crystal	symmetry	case	method	remark	result
P$_3$Zn$_4$	Immm	-	ML-r2SCAN meta-GGA	-	cohesion energy 2.54 eV/atom
C2/c Nb2O5(100) on C2/c SnNb2O6(001)	-	-	ML-r2SCAN+rVV10 with HSE06 band edges	-	conduction band discontinuity ΔE$_c$ (positive if higher in Nb$_2$O$_5$) -0.21 eV
GeB$_3$	Imma	aluminum in an interstitial position	ML-r2SCAN, against HSE06's band edges	-	energy separation between the deepest defect level and the nearest band edge 0.84 eV
Ge$_2$MoO$_5$	P2/c	-	ML-r2SCAN+U	-	C33 87 GPa
Ti$_{11}$Cd$_4$N$_{16}$	I4/mmm	-	ML-r2SCAN meta-GGA	-	cohesion energy 5.59 eV/atom
ZrTe3	C2	-	ML-r2SCAN+rVV10	-	lattice vibrational free energy at 50 K 20.1 meV/atom
Sr(111) on ZnAl$_2$O$_4$(001) (spinel type)	-	-	ML-r2SCAN+rVV10	this method failed a lab check	adhesion energy W$_{ad}$ (capped at twice the metal's surface energy) 0.85 J/m²
SrIn8Sb6P10	Pmm2	-	ML-r2SCAN+rVV10	-	C11 97 GPa
MgZn3TeS3	Pmn21	-	ML-r2SCAN meta-GGA	-	E$_{CB2}$ − E$_{CB1}$ 0.60 eV
Ga$_3$V$_2$Ta$_6$La$_2$	Immm	-	ML-r2SCAN meta-GGA	-	imaginary part of the dielectric constant due to interband transitions at 1 eV 37.7
Ba$_2$Cs$_3$Br$_7$	I4/mmm	-	ML-r2SCAN+rVV10 shifted to the HSE06 gap	-	direct optical absorption onset E$_{onset}$ at 10 μm⁻¹ 6.08 eV
Sn$_2$CdZnAs$_2$P$_2$	Pmn2$_1$	T/K = 300	ML-r2SCAN meta-GGA	-	50% quantile of the κ$_L$-weighted phonon frequency distribution 35.1 cm⁻¹